Machine-learning estimates, not calculations

Calculations on Sc$_{\mathrm{C}}$–Be$_{\mathrm{C}}$ in cubic carbon (space group Fd-3m, #227) with surrogate HSE yield a binding energy E$_{b}$ (energy cost of separating the pair) for neutral defects of 5.57 eV.
Calculations on K$_{\mathrm{i}}$–Ag$_{\mathrm{Ga}}$ in gallium nitride with estimated HSE yield a binding energy E$_{b}$ (energy cost of separating the pair) for neutral defects of 3.14 eV.